Neural-network predictions for possibly hypothetical materials.

amorphous Se46Si25Ca23Ga6 by ML-r2SCAN+D3 (remark: a learned potential made the glass) → formation energy -0.91 eV/atom